A fitted model's guesses for possibly hypothetical materials (not simulated directly).

We ran ML-DFT-r2SCAN on a crystalline Pd3Ir/a-ZrO2 stack, with 4.5 O/nm² at the interface (remark: a learned potential made the glass) and found that its unrelaxed interfacial separation energy per unit area is 2.0 J m⁻².
When a film of YRh5 on silicon(001), with Ge segregated at the interface is calculated with ML-r²SCAN with HSE06 band edges (remark: this method failed a lab check), the ΦBn is 0.6 eV.
We ran ML-r²SCAN+rVV10 on non-crystalline Hf30.2Si7Al1.5O30.7N30.7 (remark: a learned potential made the glass) and found that its Young's modulus is 162 GPa.
When CaRuI6 (calcium ruthenium iodide) (#157) is calculated with ML-r²SCAN+rVV10, the enthalpy of formation is -0.7 eV atom⁻¹.
When the (100) surface of Sc2Ge2O7 (P21/m) is calculated with ML-DFT-r2SCAN, the γ_surf is 0.8 J m⁻².
When C2/m Hf2Te(001) on R3m InSe(0001) is calculated with ML-r²SCAN+rVV10 with HSE06 band edges (remark: this method failed a lab check), the ΦBn is 0.1 eV.
When a-Fe-Mg-Zr (39 at.% Mg and 22 at.% Zr, balance Fe) is calculated with ML-DFT-r2SCAN (remark: a learned potential made the glass; the modulus is about 15% above a fully relaxed glass's), the Young's modulus is 68 GPa.
When SrLiGaHg2PdSe5 (#121) is calculated with ML-HSE06 + spin-orbit coupling, the effective mass of electrons is 0.26 m0.
We ran ML-r²SCAN+rVV10 on Zn2Sn2As3P (#17) and found that its estimated band gap is 0.5 eV.
When La6GaGe2 (Immm) is calculated with ML-DFT-r2SCAN, the free-carrier plasma frequency is 1.4 eV.
We ran ML-r²SCAN+rVV10 on the cobalt(0001) (P63/mmc)/nickel monoaluminide (110) (Pm-3m) interface, fit 2 (remark: this method failed a lab check) and found that its separation work is 3.9 J m⁻².
When Te in dilute solid solution in rhenium (#194) is calculated with ML-DFT-r2SCAN, the solution energy E_sol (elemental solute reference) is 2.7 eV.
We ran ML-HSE06 + spin-orbit coupling on the In0.1875Ga0.8125P0.5Sb0.5/Al0.25Ga0.75As0.125Sb0.875 heterojunction, (001) orientation, at the in-plane lattice constant of In0.125Ga0.875As (remark: this method failed a lab check) and found that its Ev(In0.1875Ga0.8125P0.5Sb0.5) - Ev(Al0.25Ga0.75As0.125Sb0.875) is -0.4 eV.
When Y2Tl4AgSb3 (yttrium thallium silver antimonide) (#115) is calculated with ML-DFT-r2SCAN, the enthalpy of formation is -0.4 eV atom⁻¹.
When a W3Au/a-ZrO2 stack is calculated with ML-DFT-r2SCAN (remark: a learned potential made the glass; this method failed a lab check), the effective work function of the metal on the dielectric is 4.2 eV.
We ran ML-DFT-r2SCAN on intermetallic ZrBe12 (#139) and found that its estimated band gap is 0.0 eV.
We ran ML-r²SCAN+rVV10 with HSE06 band edges on lanthanum oxysulfide (0001) (P-3m1) on top of silicon(111) (Fd-3m), fit 3 and found that its Ev(La2O2S) - Ev(Si) is -2.4 eV.
We ran ML-r²SCAN+rVV10 with HSE06 band edges on Ga(010) on PbWO4(001) (scheelite structure) and found that its ΦBn is 1.2 eV.
When intermetallic Hf3Ni2CuZn3 (#189) is calculated with ML-DFT-r2SCAN, the modulus of rigidity is 59 GPa.
When Rb3PuO4 (rubidium plutonium oxide) (#13) (at a temperature of 300 K) is calculated with ML-r²SCAN+U, the isotopically pure lattice thermal conductivity is 1.6 W m⁻¹ K⁻¹.
When non-crystalline aluminum lanthanum tantalum silicon oxide (Al0.4La0.33Ta0.15Si0.12O1.71) is calculated with ML-DFT-r2SCAN (remark: a learned potential made the glass), the formation energy is -3.3 eV atom⁻¹.
We ran ML-DFT-r2SCAN on ScMnC (scandium manganese carbide) (#12) and found that its free-carrier plasma frequency is 2.5 eV.
We ran ML-DFT-r2SCAN on intermetallic Ir2PdGa2 (#127) and found that its estimated band gap is 0.0 eV.
We ran ML-r²SCAN with HSE06 band edges on a film of dinickel phosphide on diamond(001) (remark: this method failed a lab check) and found that its ΦBn is 4.6 eV.
We ran ML-DFT-r2SCAN on the (010) face of Sc3ZnN (scandium zinc nitride) (#63) and found that its work function φ is 3.5 eV.
When the (0001) face of Sc5Nb6N12 (scandium niobium nitride) (#166) is calculated with ML-DFT-r2SCAN, the γ_surf is 0.9 J m⁻².
We ran an ML model of a dielectric-dependent hybrid + spin-orbit coupling on the Bi0.5La0.5InO3/strontium zirconate heterojunction, (001) orientation, at the in-plane lattice constant of CaTiO3 (remark: this method failed a lab check) and found that its Ev(La0.5Bi0.5InO3) - Ev(SrZrO3) is 1.3 eV.
We ran ML-r²SCAN+rVV10 on non-crystalline Te-La-O (cation ratio Te:La = 81:19) (remark: a learned potential made the glass) and found that its formation energy is -1.6 eV atom⁻¹.
We ran ML-r²SCAN and r²SCAN+rVV10 on Ba2Al14ZnAs3P13 (#36) and found that its static dielectric constant ε0 is 13.
We ran ML-DFT-r2SCAN on Mo12Fe8C19 (R-3m) and found that its modulus of rigidity is 194 GPa.
When ThH2Se (#59) (at a temperature of 300 K) is calculated with ML-DFT-r2SCAN, the isotopically pure lattice thermal conductivity is 12 W m⁻¹ K⁻¹.
When AgCdBeAlS4 (#107) is calculated with ML-r²SCAN+rVV10, the enthalpy of formation is -0.9 eV atom⁻¹.